Machine-learning estimates, not calculations

crystal	functional	remark	work of separation [J/m²]
YGe(001) grown on LaOCl(001)	estimated r2SCAN+rVV10	this method failed a lab check: work of separation	0.64
Rb2O(110) grown on ThOS(001)	estimated r2SCAN+rVV10	-	0.5
Yb3Si5(10-11) grown on hexagonal CdSe(11-20)	estimated r2SCAN+rVV10	this method failed a lab check: work of separation	1.21
FePt(101) grown on TaB2(10-11)	estimated r2SCAN+rVV10	-	3.36
monoclinic ZrO2(110) grown on BeS(110)	estimated r2SCAN+rVV10	-	0.81
Nb3B2(100) grown on VP(10-10)	estimated r2SCAN+rVV10	-	5.42
NdMg2(110) grown on CoSn2(101)	estimated r2SCAN+rVV10	-	2.21
LiPb(11-20) grown on Co2MnSi(111)	estimated r2SCAN+rVV10	-	2.39
LiGa(100) grown on Ni3P(100)	estimated r2SCAN+rVV10	-	2.92
FePd(001) grown on BaMoO3(100)	estimated r2SCAN+rVV10	-	3.27
Ccce AuSn4(010) on Pm-3m NdCd(111)	estimated r2SCAN+rVV10	-	2.14
HgCdTe2(001) [zincblende (100)] grown on LiO(10-12)	estimated r2SCAN+rVV10	-	0.52
Mo(110) in contact with MoN(10−10)	estimated r2SCAN+rVV10	this method has passed no lab check, and failed one on pairs that react	4
Fe3Al(100) grown on Ge(110)	estimated r2SCAN+rVV10	this method failed a lab check: work of separation	3.07
NbAs(101) grown on Pb(111)	estimated r2SCAN+rVV10	-	1.64
Pm-3m VIr3(110) on P-3m1 Tm2O2S(0001)	estimated r2SCAN+rVV10	this method failed a lab check: work of separation	2.21
LaS(100) grown on tetragonal BaTiO3(100)	estimated r2SCAN+rVV10	this method failed a lab check: work of separation	2.84
Ti(0001) in contact with C49-type TiSi2(010)	estimated r2SCAN+rVV10	this method has passed no lab check, and failed one on pairs that react	4.66
Al3Sc(111) in contact with TaSi2(10−11)	estimated r2SCAN+rVV10	this method has passed no lab check, and failed one on pairs that react	2.81
P63/mmc Cd(0001) on Pm-3m LaAlO3(110)	estimated r2SCAN+rVV10	this method failed a lab check: work of separation	0.64
HfW2(111) grown on NbAu2(10-10)	estimated r2SCAN+rVV10	-	5.8
R-3m SrSn2As2(0001) on Cmcm HfGe2(021)	estimated r2SCAN+rVV10	-	0.77
Ir(111) in contact with N-terminated Ta2N(0001)	estimated r2SCAN+rVV10	this method has passed no lab check, and failed one on pairs that react	2.86
I4/mcm Mo5Si3(110) on I4/mmm WSi2(001)	estimated r2SCAN+rVV10	-	3.82